{"formula": "bilayer CrP3", "xc": "ML-r2SCAN+rVV10", "remark": "this method failed a lab check", "separation energy per unit area [J/m²]": 0.433}
{"formula": "2L-CrAgP2S6", "xc": "ML-r2SCAN+rVV10", "remark": "this method failed a lab check", "separation energy per unit area [J/m²]": 0.252}
{"formula": "2L-La2PBr2", "xc": "ML-r2SCAN+rVV10", "remark": "this method failed a lab check", "separation energy per unit area [J/m²]": 0.203}
{"formula": "2L-Ac2Se5", "xc": "ML-r2SCAN+rVV10", "remark": "this method failed a lab check", "separation energy per unit area [J/m²]": 0.357}
{"formula": "2L-TaSe2I2", "xc": "ML-r2SCAN+rVV10", "remark": "this method failed a lab check", "separation energy per unit area [J/m²]": 0.233}
{"formula": "2L-HfNbS4", "xc": "ML-r2SCAN+rVV10", "remark": "this method failed a lab check", "separation energy per unit area [J/m²]": 0.325}
{"formula": "2L-ZnBr2", "xc": "ML-r2SCAN+rVV10", "remark": "this method failed a lab check", "separation energy per unit area [J/m²]": 0.189}
{"formula": "2L-Nb2CuSe4", "xc": "ML-r2SCAN+rVV10", "remark": "this method failed a lab check", "separation energy per unit area [J/m²]": 0.402}
{"formula": "2L-CrGeTe3", "xc": "ML-r2SCAN+rVV10", "remark": "this method failed a lab check", "separation energy per unit area [J/m²]": 0.286}
{"formula": "2L-InC3PH4I", "xc": "ML-r2SCAN+rVV10", "remark": "this method failed a lab check", "separation energy per unit area [J/m²]": 0.210}
{"formula": "2L-Cr3RhSe8", "xc": "ML-r2SCAN+rVV10", "remark": "this method failed a lab check", "separation energy per unit area [J/m²]": 0.447}
{"formula": "2L-Zr5P2S4", "xc": "ML-r2SCAN+rVV10", "remark": "this method failed a lab check", "separation energy per unit area [J/m²]": 0.374}
{"formula": "2L-BaBr2", "xc": "ML-r2SCAN+rVV10", "remark": "this method failed a lab check", "separation energy per unit area [J/m²]": 0.264}
{"formula": "2L-AgBiP2Se6", "xc": "ML-r2SCAN+rVV10", "remark": "this method failed a lab check", "separation energy per unit area [J/m²]": 0.262}
{"formula": "2L-Pb2Bi2S5", "xc": "ML-r2SCAN+rVV10", "remark": "this method failed a lab check", "separation energy per unit area [J/m²]": 0.286}
{"formula": "2L-LuO3", "xc": "ML-r2SCAN+rVV10", "remark": "this method failed a lab check", "separation energy per unit area [J/m²]": 0.464}
{"formula": "2L-AlSb", "xc": "ML-r2SCAN+rVV10", "remark": "this method failed a lab check", "separation energy per unit area [J/m²]": 0.278}
{"formula": "bilayer CuGa2NH2Se", "xc": "ML-r2SCAN+rVV10", "remark": "this method failed a lab check", "separation energy per unit area [J/m²]": 0.379}
{"formula": "2L-Bi2Te2S", "xc": "ML-r2SCAN+rVV10", "remark": "this method failed a lab check", "separation energy per unit area [J/m²]": 0.289}
{"formula": "2L-NiAsS3", "xc": "ML-r2SCAN+rVV10", "remark": "this method failed a lab check", "separation energy per unit area [J/m²]": 0.296}
{"formula": "bilayer Cd(OH)2", "xc": "ML-r2SCAN+rVV10", "remark": "this method failed a lab check", "separation energy per unit area [J/m²]": 0.549}
{"formula": "bilayer WS2 (group 160)", "xc": "ML-r2SCAN+rVV10", "remark": "this method failed a lab check", "separation energy per unit area [J/m²]": 0.344}
{"formula": "2L-MgCl2 (SG 164)", "xc": "ML-r2SCAN+rVV10", "remark": "this method failed a lab check", "separation energy per unit area [J/m²]": 0.168}
{"formula": "2L-TaI2Te3", "xc": "ML-r2SCAN+rVV10", "remark": "this method failed a lab check", "separation energy per unit area [J/m²]": 0.263}
{"formula": "2L-Mo6AgTe6", "xc": "ML-r2SCAN+rVV10", "remark": "this method failed a lab check", "separation energy per unit area [J/m²]": 0.348}
{"formula": "2L-HgGa2Se4", "xc": "ML-r2SCAN+rVV10", "remark": "this method failed a lab check", "separation energy per unit area [J/m²]": 0.293}
{"formula": "2L-GeIr2Se4", "xc": "ML-r2SCAN+rVV10", "remark": "this method failed a lab check", "separation energy per unit area [J/m²]": 0.444}
{"formula": "2L-SrB2Te6", "xc": "ML-r2SCAN+rVV10", "remark": "this method failed a lab check", "separation energy per unit area [J/m²]": 0.333}
{"formula": "bilayer Ta2PdTe6", "xc": "ML-r2SCAN+rVV10", "remark": "this method failed a lab check", "separation energy per unit area [J/m²]": 0.352}
{"formula": "2L-Al2S3", "xc": "ML-r2SCAN+rVV10", "remark": "this method failed a lab check", "separation energy per unit area [J/m²]": 0.322}
{"formula": "2L-V2BTe2", "xc": "ML-r2SCAN+rVV10", "remark": "this method failed a lab check", "separation energy per unit area [J/m²]": 0.367}